All values below are estimates from a machine-learned model of what the named method would give, not calculations or measurements. Some random noise has been added.

According to surrogate r2SCAN, the interfacial work of separation (both surfaces relaxed, impurity retained by the one that binds it more strongly) for the Rh(111)/SiO2(101) (α-cristobalite structure) boundary decorated with a sheet density of 1.2e15 H atoms per cm² (remark: not checked against measurements) equals 0.3 J/m².
For Ag(111) deposited over 2.9 atoms/nm² of S on W5Si3-type Mo5Si3(101) (remark: this method has passed no lab check, and failed one on pairs that react), the relaxed film-substrate work of separation expected from surrogate r2SCAN+rVV10 is about 1.36 J/m2.
In surrogate HSE06, the binding energy associated with a pair of adjacent defects in AlAs (F-43m) comprising P occupying one Al site and a single Cl atom replacing As (remark: all defects neutral) is 1.65 eV.
Here the work of separation for Sn(100) deposited over 5.6e14 atoms/cm² of B on Fe2P-type Pd2Si(11-21) (remark: this method has passed no lab check, and failed one on pairs that react) is given by surrogate r2SCAN+rVV10 as 1.30 J/m².
Surrogate r2SCAN+rVV10 predicts the relaxed work of separation (cost per unit area of detaching the film, with the impurity on the more favourable face) for NiAl(110) on rock salt-type TaN(110) with Mn at a coverage of 0.43 ML trapped beneath the film (remark: this method has passed no lab check, and failed one on pairs that react) to be about 4.1 J/m².
Based on surrogate r2SCAN+rVV10, the relaxed separation work for Pb(001) on Si-ended A15-type Mo3Si(110) with a sheet density of 8.4e14 B atoms per cm² where the two meet (remark: this method has passed no lab check, and failed one on pairs that react) is estimated at 1.16 J/m².
[surrogate r2SCAN] The segregation energy per dopant atom for substitutional Al at the interface that SiGe(110) forms with Mo3Si (remark: an idealized interface) is -0.8 eV.
For the relaxed separation work for the Sb(0001)/FeB-type TiSi(210) interface with 11.0 atoms/nm² of N (remark: this method has passed no lab check, and failed one on pairs that react), the surrogate r2SCAN+rVV10 value is about 0.5 J/m².
[surrogate HSE06] The neutral-interstitial binding energy for an interstitial Cl atom held at a cluster of two Bi substituted next to a vacancy in Ge (Fd-3m) is 2.4 eV.
Surrogate HSE06 | the H-on-C substitution as a nearest neighbour of S on the C sublattice in 4H-SiC | pairing energy (isolated neutral defects minus neutral pair, positive if bound) | 3.23 eV
The surrogate r2SCAN data give the relaxed film-substrate work of separation for molybdenum disilicide-type MoSi2(001) covered first with a sheet density of 1.1e15 N atoms per cm² and then with NiAl(110) (remark: not checked against measurements) as 2.4 J/m2.
Within surrogate HSE06, the pairing energy (isolated neutral defects minus neutral pair, positive if bound) for Bi occupying one N site in the first coordination shell of Bi on the N sublattice in β-Si3N4 comes to 0.0 eV.
Density functional theory with surrogate HSE06 puts the defect-pair binding energy (all species neutral, positive for attraction) for a single Zr interstitial next to Cr at an interstitial site in SiGe, ordered as zinc blende (the real alloy is random) at 1.0 eV.
Density functional theory with surrogate r2SCAN+rVV10 puts the interfacial work of separation (both surfaces relaxed, impurity retained by the one that binds it more strongly) for the Ir(001)/RuO2(110) (rutile structure) interface after the addition of 8.9e14 O atoms per square centimetre (remark: this method has passed no lab check, and failed one on pairs that react) at 1.0 J/m².
Surrogate HSE06 predicts the neutral-state binding energy for one Bi atom in place of a host Ge atom as a nearest neighbour of a single F interstitial in Ge (Fd-3m) to be about 1.48 eV.
Applied to a single P atom replacing Ge with a vacancy left by a missing Ge atom as its nearest neighbour in rutile GeO2, surrogate HSE06 gives the neutral complex binding energy as 4.1 eV.
Result for interstitial vanadium bound to a cluster of three Ga substituted next to a vacancy in silicon, surrogate HSE06 level, trap binding energy (last interstitial only, all species neutral, positive if trapped): 2.15 eV.
